Machine-learning estimates, not calculations

4H-SiC [#186], fluorine substituting for carbon paired with an interstitial vanadium atom / ML-estimated DFT-HSE06 / E_bind for neutral pair from neutral constituents (> 0 is attractive) 2.8 eV